Within ML-r2SCAN meta-GGA, LaCeY2Sc2Te9 [#20] is found to have an ion-clamped dielectric constant of 9.8.
Within ML-r2SCAN+rVV10, RbZr2IrSe6 [P63/mcm] is found to have a shear modulus of 14.5 GPa.
LiIn2Si2N5(101) [#4] was studied in ML-r2SCAN meta-GGA, where its valence band maximum below the vacuum level equals 4.95 eV.
Within ML-r2SCAN with HSE06's shift, HfYON glass (26.9 at.% Hf, 11.5 at.% Y, 42.5 at.% O and 19.1 at.% N) (remark: a learned potential made the glass; this method failed a lab check) is found to have an estimated optical band gap Eg from the Tauc plot of 3.62 eV.
A neutral Se vacancy (V_{Se}) in ordered Al2.5Ga0.5AsSe3 [#160] (in the selenium-rich limit) was studied in ML-r2SCAN meta-GGA, where its formation energy E_f equals 2.68 eV.
rhombohedral CuAlO2(01-12) with a tetragonal PrSF(001) overlayer was studied in ML-r2SCAN+rVV10 with HSE06 band edges (remark: 4f levels left out), where its valence band lineup (PrSF measured from CuAlO2) equals -0.93 eV.
CsPaSe3 [Pm-3m] was studied in ML-r2SCAN meta-GGA (remark: without LO-TO splitting), where its maximum zone-center phonon frequency (no LO-TO splitting) equals 177 cm-1.
Ba2ZnCrO6 [R-3m] was studied in ML-r2SCAN+U, where its incompressibility equals 107 GPa.